Rough figures, taken from calculations and perturbed at random.

Result for the (S_N–Mn_Ga) defect complex in hexagonal GaN, approximate r2SCAN level, E(2+/1+) - E_VBM: 0.03 eV.
Using approximate r2SCAN, we find that the E(2+/0) - E_VBM for C on B's site next to interstitial H in h-BN (P63/mmc) is about -0.04 eV.
For the (V_O–Hf_In) defect complex in Ga1 In1 O4 Zn1 (P2/m, an ordered alloy), approximate HSE06 gives the E(3+/1+) - E_VBM as about 1.97 eV.
Approximate PBE0 | the (V_O–N_O) defect complex in c-In₂O₃ (remark: the host may rearrange around N_O–v_O(+6); N_O–v_O(+6) may not be converged; the host may rearrange around N_O–v_O(+4)) | E(6+/4+) - E_VBM | about 0.66 eV
In the approximate HSE06 description of Zr_Al in w-AlN, the E(0/1-) - E_VBM is about 5.45 eV.
The predicted E(1+/1-) - E_VBM for the (Sr_Hf–F_O) defect complex in Hf1 O2 (Pca2₁) (remark: the host may rearrange around F_O–Sr_Hf(+1)), using approximate r2SCAN, is about 0.1 eV.
Evaluating the E(1-/3-) - E_VBM for the (V_Ga–Li_Zn) defect complex in Ga1 In1 O4 Zn1 (P2/m, an ordered alloy) (remark: the host may rearrange around Li_Zn–v_Ga(-1); Li_Zn–v_Ga(-3) can rearrange into a lower defect; Li_Zn–v_Ga can rearrange into a lower defect) with approximate r2SCAN gives about 1.52 eV.
Checked the approximate HSE06 E(1+/0) - E_VBM for the (V_Ga–S_N) defect complex in hexagonal GaN (remark: S_N–v_Ga can rearrange into a lower defect) and got about 0.87 eV.
For O on N's site next to Ti on Al's site in wurtzite AlN (P63mc), the approximate r2SCAN E(1+/0) - E_VBM is 3.83 eV.
In the approximate HSE06 description of the (V_C–Al_Si) defect complex in 3C-SiC, the E(1+/0) - E_VBM is about 2.25 eV.
The approximate PBE0 result for the E(0/1-) - E_VBM of B on Si's site next to a vacancy of O in alpha-quartz SiO2 (P3221) is about 5.72 eV.
Modelling Si on Zr's site next to Si on Zr's site in monoclinic ZrO2 (P21/c) with approximate r2SCAN, one finds that the E(1+/0) - E_VBM is 0.20 eV.
We report the approximate r2SCAN E(0/2-) - E_VBM for Ge on Si's site in beta-Si3N4 (P63/m) as 3.94 eV.
Note on the (Fᵢ–Li_Zn) defect complex in Ga1 In1 O4 Zn1 (P2/m, an ordered alloy) (remark: Li_Zn–F_i(+2) can rearrange into a lower defect; Li_Zn–F_i can rearrange into a lower defect): E(2+/1+) - E_VBM with approximate HSE06 is -0.1 eV.
Applied to Al on Sc's site next to Mg on Sc's site in cubic Sc2O3 (Ia-3) (remark: the host may rearrange around Al_Sc–Mg_Sc(+1); the host may rearrange around Al_Sc–Mg_Sc(+2)), approximate PBE0 gives the E(2+/1+) - E_VBM as 0.7 eV.
